Estimated by a model fitted to DFT

Crystal & Functional & Remark & Work of separation (WoS) [J m⁻²] \\
\hline
BaTiO$_{3}$(110) (P4mm) with a BaMg$_{2}$As$_{2}$(0001) (P$\bar{3}$m1) overlayer & ML-estimated r2SCAN+rVV10 & - & 1.12 \\
InP(100) (F$\bar{4}$3m) with a PbBrF(001) (P4/nmm) overlayer & ML-estimated r2SCAN+rVV10 & - & 0.48 \\
NdPt$_{2}$(100) (Fd$\bar{3}$m) with an Ir(110) (Fm$\bar{3}$m) overlayer & ML-estimated r2SCAN+rVV10 & - & 4.57 \\
AgInO$_{2}$(01$\bar{1}$2) (R$\bar{3}$m) with a VB(010) (Cmcm) overlayer & ML-estimated r2SCAN+rVV10 & this method failed a lab check: work of separation & 2.73 \\
Pm-3n Nb3Pt(111) on P3121 BiPO4(10-10) & ML-estimated r2SCAN+rVV10 & this method failed a lab check: work of separation & 2.35 \\
CsF(100) (Fm$\bar{3}$m) with a SiC(110) (F$\bar{4}$3m) overlayer & ML-estimated r2SCAN+rVV10 & - & 0.86 \\
Pnma MoGe2(001) on C2/m TaAs2(20-1) & ML-estimated r2SCAN+rVV10 & - & 2.31 \\
Ba$_{3}$P$_{4}$(010) (Fdd2) with a SrMg$_{2}$N$_{2}$(0001) (P$\bar{3}$m1) overlayer & ML-estimated r2SCAN+rVV10 & - & 0.62 \\